# Estimates from a network trained on simulations for materials that may not exist (not calculations)

compound  method  remark  electron barrier [eV]
amorphous SiMgO4 on 3C-SiC  ML-r²SCAN with hybrid band edges  a learned potential made the glass; this method failed a lab check  3.29
amorphous Ti0.9La0.1O1.19N0.51 on GaN  ML-r²SCAN with hybrid band edges  a learned potential made the glass; this method failed a lab check  0.18
amorphous Ta0.6P0.4O2.5 on 4H-SiC  ML-r²SCAN with hybrid band edges  a learned potential made the glass; this method failed a lab check  1.23
amorphous La0.6Si0.4O1.46N0.16 on Ga2AsP  ML-r²SCAN with hybrid band edges  a learned potential made the glass; this method failed a lab check  2.04
amorphous Si0.6Be0.4O0.97N0.42 on monolayer WS2  ML-r²SCAN with hybrid band edges  a learned potential made the glass; this method failed a lab check  2.44
amorphous Ge0.6Mg0.4O1.6 on MoS2 monolayer  ML-r²SCAN with hybrid band edges  a learned potential made the glass; this method failed a lab check  1.32
amorphous Ba0.6Zr0.4O1.4 on GaAs  ML-r²SCAN with hybrid band edges  a learned potential made the glass; this method failed a lab check  1.67
amorphous B0.6Mg0.4O1.11N0.12 on Si  ML-r²SCAN with hybrid band edges  a learned potential made the glass; this method failed a lab check  2.51
amorphous Al0.7Si0.3O1.2N0.3 on monolayer MoS2  ML-r²SCAN with hybrid band edges  a learned potential made the glass; this method failed a lab check  2.21
amorphous Ti0.8B0.2O1.63N0.18 on 4H-SiC  ML-r²SCAN with hybrid band edges  a learned potential made the glass; this method failed a lab check  -0.40
amorphous Nb0.6Ti0.4O2.3 on 4H-SiC  ML-r²SCAN with hybrid band edges  a learned potential made the glass; this method failed a lab check  -0.24
amorphous La0.8Ta0.2O1.7 on MoTe2 monolayer  ML-r²SCAN with hybrid band edges  a learned potential made the glass; this method failed a lab check  3.04
amorphous P2O5 on InGaP2  ML-r²SCAN with hybrid band edges  a learned potential made the glass; this method failed a lab check  4.12
amorphous Al0.5Ta0.5O1.22N0.52 on Si  ML-r²SCAN with hybrid band edges  a learned potential made the glass; this method failed a lab check  0.45
amorphous Ca0.6Zr0.4O1.4 on 4H-SiC  ML-r²SCAN with hybrid band edges  a learned potential made the glass; this method failed a lab check  0.00
amorphous LuDyO3 on GaN  ML-r²SCAN with hybrid band edges  a learned potential made the glass; this method failed a lab check; 4f levels left out  1.28